Approximate values: calculated results with some random noise added.

Applied to Ge in place of Al or Ga at the interface of Al0.5Ga0.5As on GaAs(001) (1.56×10¹⁴ per cm²), approximate HSE06 hybrid DFT gives the segregation energy (from the interior of Al0.5Ga0.5As) as about -0.05 eV.
For zinc occupying Ge or Si lattice sites at the interface of germanium on (111)-oriented silicon (sheet concentration of 1.95×10¹⁴ atoms/cm²), the approximate r2SCAN meta-GGA segregation energy (from the interior of Ge) is about 0.07 eV.
Approximate HSE06 hybrid DFT puts the segregation energy (from the interior of GaSb) for cadmium substituted for gallium at the interface of InAs grown on GaSb(001) (sheet concentration of 1.33×10¹⁴ atoms/cm²) at about 0.0 eV.
At the approximate r2SCAN meta-GGA level, the segregation energy (from the interior of Si0.25Ge0.75) for Sn in place of Ge or Si at the interface of Ge on Si0.25Ge0.75(001) (0.79×10¹⁴ per cm²) (remark: the alloy is an ordered stand-in) is -0.02 eV.
Entry for carbon substituted for arsenic at the interface of AlAs grown on GaAs(001) (sheet concentration of 1.56×10¹⁴ atoms/cm²): approximate HSE06 hybrid DFT segregation energy (from the interior of AlAs) = -0.05 eV.
Using approximate r2SCAN meta-GGA, we find that the segregation energy (from the interior of Si0.5Ge0.5) for the Si<sub>0.5</sub>Ge<sub>0.5</sub>/Ge(001) interface containing O interstitials (sheet concentration of 1.55×10¹⁴ atoms/cm²) (remark: the alloy is an ordered stand-in) is -0.06 eV.
Note that the approximate HSE06 hybrid DFT segregation energy (from the interior of Al0.25Ga0.75As) for oxygen substituted for arsenic at the interface of Al<sub>0.25</sub>Ga<sub>0.75</sub>As grown on GaAs(001) (sheet concentration of 1.56×10¹⁴ atoms/cm²) is 0.0 eV.
For Li as an interstitial at the interface of Si0.75Ge0.25 on Si(001) (1.69×10¹⁴ per cm²) (remark: the alloy is an ordered stand-in), the approximate HSE06 hybrid DFT segregation energy (from the interior of Si0.75Ge0.25) is about 0.0 eV.
If you need the segregation energy (from the interior of In0.25Ga0.75As) for antimony substituted for arsenic at the interface of In<sub>0.25</sub>Ga<sub>0.75</sub>As grown on GaAs(001) (sheet concentration of 1.56×10¹⁴ atoms/cm²), approximate HSE06 hybrid DFT gives -0.02 eV.
The segregation energy (from the interior of In0.5Al0.5As) obtained with approximate r2SCAN meta-GGA for tellurium sitting on arsenic or phosphorus sites where the In<sub>0.5</sub>Al<sub>0.5</sub>As layer meets the underlying InP(001) (sheet concentration of 0.72×10¹⁴ atoms/cm²) is about -0.2 eV.
What does approximate HSE06 hybrid DFT give for the segregation energy (from the interior of GaAs) of sulfur substituted for arsenic at the interface of Al<sub>0.25</sub>Ga<sub>0.75</sub>As grown on GaAs(001) (sheet concentration of 1.56×10¹⁴ atoms/cm²)? about -0.11 eV.
For Se in place of Ge or Si at the interface of Si on Si0.75Ge0.25(001) (1.66×10¹⁴ per cm²) (remark: the alloy is an ordered stand-in), the approximate HSE06 hybrid DFT segregation energy (from the interior of Si) is 0.0 eV.
Using approximate r2SCAN meta-GGA, we find that the segregation energy (from the interior of In0.5Ga0.5As) for Bi in place of As or P at the interface of In0.5Ga0.5As on InP(001) (0.72×10¹⁴ per cm²) is 0.06 eV.
Approximate HSE06 hybrid DFT predicts the segregation energy (from the interior of Si) for the Si<sub>0.5</sub>Ge<sub>0.5</sub>/Si(001) heterostructure with an interfacial Ge or Si atom replaced by Bi (sheet concentration of 1.69×10¹⁴ atoms/cm²) (remark: the alloy is an ordered stand-in) to be 0.0 eV.
We consider nitrogen substituted for arsenic at the interface of In<sub>0.25</sub>Ga<sub>0.75</sub>As grown on GaAs(001) (sheet concentration of 0.78×10¹⁴ atoms/cm²), for which the approximate r2SCAN meta-GGA segregation energy (from the interior of GaAs) is about -0.20 eV.
